{"compound": "monoclinic CoSiPdPt15Se19", "space_group": "No. 7", "method": "ML-r2SCAN", "predicted E_gap [eV]": 0.00}
{"compound": "amorphous Si0.53Ta0.47O2.235", "method": "an ML model of a learned potential", "density [g/cm3]": 4.37}
{"compound": "orthorhombic TiSi2", "space_group": "No. 70", "system": "neutral Si vacancy (V_Si), Si-rich", "method": "ML-r2SCAN", "defect formation enthalpy ΔH_f [eV]": 2.28}
{"compound": "hexagonal La3BeAlO7", "space_group": "No. 173", "method": "ML-r2SCAN+U", "bulk modulus [GPa]": 128}
{"compound": "Zn2AlSbTe2", "space_group": "Pmmm", "system": "(011) surface", "method": "ML-r2SCAN+rVV10", "ionization potential (IP) [eV]": 5.18}
{"compound": "triclinic PtAlNbO6", "space_group": "No. 1", "system": "(1-11) facet", "method": "ML-r2SCAN", "ionization potential (IP) [eV]": 6.86}
{"compound": "orthorhombic TaNbCu4Ni10", "space_group": "No. 65", "method": "ML-r2SCAN", "unscreened plasma frequency [eV]": 2.99}
{"compound": "amorphous B6P90Si4", "method": "ML-r2SCAN", "remark": "a learned potential made the glass", "ΔE_f [eV atom⁻¹]": -0.03}
{"compound": "La3AgSiSe7", "space_group": "P63", "system": "Ag on La's site, in the growth that favours it most", "method": "ML-r2SCAN with HSE06 band edges", "remark": "further charges may be stable", "formation energy with the Fermi level at midgap [eV]": 0.76}
{"compound": "monoclinic RbAlBr3·6H2O", "space_group": "No. 15", "method": "ML-HSE06", "predicted E_gap [eV]": 5.17}
{"compound": "monoclinic Hg6P2HI2Br2Cl", "space_group": "No. 7", "method": "ML-HSE06 with spin-orbit coupling where it matters", "effective mass of electrons [mₑ]": 0.231}
{"compound": "rhombohedral SrTa6V6Sn3", "space_group": "No. 155", "method": "ML-r2SCAN", "predicted E_gap [eV]": 0.00}
{"compound": "1L-SnO supported on Pt(110)", "method": "ML-r2SCAN+rVV10", "unrelaxed separation energy per unit area [J/m^2]": 2.98}
{"compound": "hexagonal CuTbO2", "space_group": "No. 194", "system": "temperature: 300", "method": "ML-r2SCAN", "κ_L (avg., isotopically pure, 300 K, r2SCAN-BTE) [W/(m·K)]": 19.8}
{"compound": "trigonal Li6SnWSe8", "space_group": "No. 143", "system": "P dopant on a Sn site (P_Sn), in the growth that favours it most", "method": "ML-r2SCAN with HSE06 band edges", "remark": "further charges may be stable", "formation energy with the Fermi level at midgap [eV]": 0.56}
{"compound": "Pd4S(100) [P-421c]/CaO(100) [Fm-3m]", "method": "ML-r2SCAN+rVV10 with HSE06 band edges", "remark": "this method failed a lab check", "Schottky barrier to the conduction band [eV]": 2.91}
{"compound": "monoclinic RbCsUBr5", "space_group": "No. 15", "method": "ML-r2SCAN+U", "enthalpy of formation [eV atom⁻¹]": -1.89}
{"compound": "hexagonal Sc10Cd2Cu3Te20", "space_group": "No. 174", "method": "ML-r2SCAN+rVV10, quasi-harmonic to first order", "r²SCAN orientation-averaged coefficient of linear thermal expansion at 300 K [10⁻⁶/K]": 11.1}
{"compound": "CaMo3PO9", "space_group": "Cmc21", "method": "ML-r2SCAN+U", "remark": "without LO-TO splitting", "highest optical phonon frequency at Γ [1/cm]": 1007}
{"compound": "amorphous Si37As27Te36", "method": "ML-r2SCAN+D3", "remark": "a learned potential made the glass", "predicted bandgap without tail states [eV]": 1.32}
{"compound": "orthorhombic Ba3CaSi2", "space_group": "No. 72", "system": "Ga dopant on a Si site (Ga_Si), in the growth that favours it most", "method": "ML-r2SCAN with HSE06 band edges", "remark": "further charges may be stable", "formation energy with the Fermi level at midgap [eV]": 0.47}
{"compound": "SrGa2O4", "space_group": "Pnma", "system": "(001) surface", "method": "ML-r2SCAN", "ionization potential (IP) [eV]": 4.70}
{"compound": "orthorhombic CdBe2Te3", "space_group": "No. 36", "method": "ML-r2SCAN", "enthalpy of formation [eV atom⁻¹]": -0.49}
{"compound": "trigonal Ba2LaInPo5", "space_group": "No. 159", "system": "at 300 K", "method": "ML-r2SCAN+rVV10", "isotopically pure κ_ph [W/(m·K)]": 0.80}